Formula	Space group	Method	B0 [GPa]
K₆NaCu₇Te₇	Cc, No. 9	ML-r2SCAN+rVV10	25.0
AcGa₂N₃	I4mm, No. 107	ML-DFT (r2SCAN)	147
Ca₃VO₄	R3̄m, No. 166	ML-r2SCAN+U	132
La6SbP2Te3	C2/m	ML-r2SCAN+rVV10	65
KAu₃₁S₁₆	R3̄m, No. 166	ML-DFT (r2SCAN)	38.5
Mn₄FeSb₁₂	Ama2, No. 40	ML-DFT-LDA	96
TaCoPd	Cmcm, No. 63	ML-DFT (r2SCAN)	209
Ho26Ir27Ag	Pm-3m	ML-DFT (r2SCAN)	147
LuCu2In	Fm-3m	ML-DFT (PBEsol)	106
Sr₂P₂H	C2/c, No. 15	ML-DFT (r2SCAN)	39.6
TaMnMoS₇	Cmmm, No. 65	ML-r2SCAN+rVV10	41.9
LaSi₂Ag₄Sn₂Pb	C2, No. 5	ML-DFT (PBEsol)	78
Pt₅ZnAs	P4/mmm, No. 123	ML-DFT (r2SCAN)	217
Ca2Au3Zn4In	P-4m2	ML-DFT (r2SCAN)	74
Ti₄NbB₆	Cmmm, No. 65	ML-DFT (r2SCAN)	239
Ba4Si6Se3O25	I23	ML-DFT (r2SCAN)	95